Every entry in this file is a machine-learned estimate of what the listed functional would return, not a calculated or measured result. Some random noise has been added.

What does estimated r2SCAN give for the relaxed film-substrate work of separation of Hf-ended aluminium diboride-type HfB2(0001) coated with Sb(0001), with H at 8.8 atoms per nm² at the boundary (remark: not checked against measurements)? about 0.91 J/m2.
Estimated r2SCAN | the N_i defect at the interface of Au3Cu on Si(001) (remark: an idealized interface) | dopant segregation energy (best interface site relative to the semiconductor interior, negative if the interface is preferred) | -0.9 eV
The defect binding energy (pair and separate parts all uncharged, positive means bound) obtained with estimated HSE06 for an extra vanadium atom between lattice sites with Mg on a host lattice site as its nearest neighbour in germanium is 2.14 eV.
For a single C atom replacing Si adjacent to Cd at a site normally held by Ge in SiGe, the pairing energy (isolated neutral defects minus neutral pair, positive if bound) expected from estimated HSE06 is 0.8 eV.
This section concerns the interface between In(101) and ZrC(110) (rock salt structure) containing an amount of C equivalent to 2/3 ML (remark: not checked against measurements), whose relaxed work of adhesion in estimated r2SCAN is 0.10 J/m2.
The estimated r2SCAN bulk-to-interface segregation energy for the Ni_i defect at the Si(111) face beneath a layer of Li (remark: an idealized interface) is -0.65 eV.
The value we adopt for the estimated r2SCAN+rVV10 relaxed work of separation (impurity left on the energetically preferred surface) of Al(111) in contact with MoSi2(001) (molybdenum disilicide structure) across an interface containing F impurities at 1.1e15 cm⁻² (remark: this method has passed no lab check, and failed one on pairs that react) is 0.95 J/m2.
The segregation energy (dopant energy at the best interface site minus that inside the semiconductor) obtained with estimated r2SCAN for an interstitial Nb atom located at the Si(001)/NiGe boundary (remark: an idealized interface) is -1.65 eV.
Within estimated HSE06, the neutral-pair binding energy (positive when the pair is more stable than its separate neutral parts) for the nearest-neighbour configuration of a single Si atom replacing Zn and substitutional Ag on the Zn site in ZnO comes to about 2.9 eV.
Based on estimated HSE06, the pairing energy (isolated neutral defects minus neutral pair, positive if bound) for the Mn interstitial as a nearest neighbour of the H_Si substitutional defect in silicon is estimated at 2.9 eV.
The estimated HSE06 value of the defect-pair binding energy (all species neutral, positive for attraction) for a single F interstitial as a nearest neighbour of the S-on-As substitution in zinc-blende BAs is about 2.4 eV.
Q: What is the estimated r2SCAN+rVV10 separation energy per unit area (after relaxation, impurity kept on the side that minimizes the energy) for Be(0001) on rock salt-type KBr(110) with S at 5.5 atoms per nm² trapped beneath the film (remark: this method failed a lab check: a work of adhesion's change between two substrates)? A: 0.10 J/m2.
